In$_2$S$_3$ (R-3c), Cu in an interstitial position, optimal growth conditions for forming the defect by ML-r2SCAN with HSE06 band edges (remark: further charges may be stable) -> defect formation energy at mid-gap -0.42 eV
ScVO$_4$ (I4$_1$/a), F at the O position, optimal growth conditions for forming the defect by ML-r2SCAN with HSE06 band edges (remark: further charges may be stable) -> defect formation energy at mid-gap -0.03 eV
ZnIr$_2$S$_4$ (Pnma), Ag in an interstitial position by an ML model of the study of a defect (r2SCAN, against HSE06's band edges) (remark: further charges may be stable) -> defect formation energy (DFE) with E$_F$ at the center of the band gap, under defect-favoring growth conditions 2.54 eV
Sr$_2$GaRuO$_6$ (I4/m), antisite Ga on the Ru sublattice, optimal growth conditions for forming the defect by ML-r2SCAN with HSE06 band edges (remark: further charges may be stable) -> defect formation energy at mid-gap 1.15 eV
Cd$_2$OTe (I-42d), H in an interstitial position by an ML model of the study of a defect (r2SCAN, against HSE06's band edges) (remark: further charges may be stable) -> defect formation energy (DFE) with E$_F$ at the center of the band gap, under defect-favoring growth conditions -0.01 eV
La2WO6 (Pmn21), Er on La's site, in the growth that favours it most by ML-r2SCAN with HSE06 band edges (remark: further charges may be stable) -> defect formation energy at mid-gap 0.21 eV
CaC3O8 (C2/c), S on O's site, in the growth that favours it most by ML-r2SCAN with HSE06 band edges (remark: further charges may be stable) -> defect formation energy at mid-gap 1.59 eV
BaTiO3 (Amm2), interstitial F by an ML model of the study of a defect (r2SCAN, against HSE06's band edges) (remark: further charges may be stable) -> defect formation energy (DFE) with E$_F$ at the center of the band gap, under defect-favoring growth conditions 3.12 eV
Ba$_3$AlP$_3$ (Cmce), Gd at the Ba position, optimal growth conditions for forming the defect by ML-r2SCAN+rVV10 with HSE06 band edges (remark: further charges may be stable) -> defect formation energy at mid-gap 0.32 eV
ScHoTe$_3$ (P-31m), Ho-site vacancy, optimal growth conditions for forming the defect by ML-r2SCAN+rVV10 with HSE06 band edges (remark: further charges may be stable) -> defect formation energy at mid-gap 1.18 eV
LiGaGe$_2$N$_4$ (I-4), Bi at the Ge position by an ML model of the study of a defect (r2SCAN, against HSE06's band edges, with one trapped carrier's self-interaction removed) (remark: further charges may be stable) -> defect formation energy (DFE) with E$_F$ at the center of the band gap, under defect-favoring growth conditions 3.82 eV
BaSr2ZnSi2O8 (P-3), Li on Sr's site, in the growth that favours it most by ML-r2SCAN with HSE06 band edges (remark: further charges may be stable) -> defect formation energy at mid-gap 0.02 eV
Li$_3$AuO$_2$ (P4$_2$/mnm), antisite Au on the O sublattice, optimal growth conditions for forming the defect by ML-r2SCAN with HSE06 band edges (remark: further charges may be stable) -> defect formation energy at mid-gap 3.69 eV
CuGaO$_2$ (R-3m), Cl at the O position, optimal growth conditions for forming the defect by ML-r2SCAN with HSE06 band edges (remark: further charges may be stable) -> defect formation energy at mid-gap 3.45 eV
Cu2ZnGeTe2Se2 (C2), Se vacancy, in the growth that favours it most by ML-r2SCAN+rVV10 with HSE06 band edges (remark: further charges may be stable) -> defect formation energy at mid-gap 1.65 eV
Np$_4$PuS$_{10}$ (I4/m), O at the Pu position by an ML model of the study of a defect (r2SCAN+rVV10, against HSE06's band edges) (remark: further charges may be stable) -> defect formation energy (DFE) with E$_F$ at the center of the band gap, under defect-favoring growth conditions 2.94 eV
Al4SnTe3Se (Imm2), Sn vacancy, in the growth that favours it most by ML-r2SCAN with HSE06 band edges (remark: further charges may be stable) -> defect formation energy at mid-gap 2.25 eV
Si19Te8 (R3c), N on Si's site by an ML model of the study of a defect (r2SCAN, against HSE06's band edges) (remark: further charges may be stable) -> defect formation energy (DFE) with E$_F$ at the center of the band gap, under defect-favoring growth conditions 3.42 eV
CaMn$_2$P$_2$ (I4/mmm), P self-interstitial, optimal growth conditions for forming the defect by ML-r2SCAN with HSE06 band edges (remark: further charges may be stable) -> defect formation energy at mid-gap 1.89 eV
SrCuInS$_3$ (Cmcm), Br at the S position, optimal growth conditions for forming the defect by ML-r2SCAN+rVV10 with HSE06 band edges (remark: further charges may be stable) -> defect formation energy at mid-gap 0.54 eV
GaP (F-43m), Cu at the Ga position, optimal growth conditions for forming the defect by ML-r2SCAN with HSE06 band edges (remark: further charges may be stable) -> defect formation energy at mid-gap 0.80 eV
Sb$_2$Te$_3$ (C2/m), S in an interstitial position by an ML model of the study of a defect (r2SCAN+rVV10, against HSE06's band edges) (remark: further charges may be stable) -> defect formation energy (DFE) with E$_F$ at the center of the band gap, under defect-favoring growth conditions 1.36 eV
CaBi$_2$O$_4$ (C2/c), N at the O position, optimal growth conditions for forming the defect by ML-r2SCAN with HSE06 band edges (remark: further charges may be stable) -> defect formation energy at mid-gap 3.30 eV
Ga$_2$SiS (I-42d), Mn at the Ga position by an ML model of the study of a defect (r2SCAN, against HSE06's band edges) (remark: further charges may be stable) -> defect formation energy (DFE) with E$_F$ at the center of the band gap, under defect-favoring growth conditions 1.19 eV